Machine-learning estimates, not calculations

{"compound": "film of Os(0001) on Hf-terminated HfB2(0001)", "method": "estimated r2SCAN+rVV10", "remark": "this method has passed no lab check, and failed one on pairs that react", "interfacial work of separation [J m-2]": 5.87}